Machine-learning estimates, not calculations

- P42/mnm CrO2(101) on P-1 HfZrO4(101) [baddeleyite (-101)]: estimated r2SCAN+rVV10 (remark: this method failed a lab check: work of separation) interfacial work of separation 1.9 J/m^2
- P-62m TaN(11-20) on I4/mmm TiAl3(101): estimated r2SCAN+rVV10 interfacial work of separation 3.27 J/m^2
- barium(110) in contact with fluorite-type calcium fluoride (110): estimated r2SCAN+rVV10 (remark: this method failed a lab check: a work of adhesion's change between two substrates) interfacial work of separation 0.44 J/m^2
- Fm-3m Co2MnAl(100)/P-43m copper vanadium selenide (100) junction: estimated r2SCAN+rVV10 (remark: this method failed a lab check: work of separation) interfacial work of separation 1.92 J/m^2